a-W0.66Si0.34O1.248N0.941 by ML-r²SCAN+rVV10 (remark: a learned potential made the glass) -> formation energy -1.69 eV/atom
LiSr2ReN4 [P21/m] by ML-r2SCAN -> energy of formation -1.02 eV/atom
Ga2AsSb(001) covered by Hf2Cu by ML-r2SCAN -> interface energy -0.08 J/m²
a-Y0.39Si0.33Al0.28O1.211N0.303 by ML-r2SCAN (remark: a learned potential made the glass) -> formation energy -2.93 eV/atom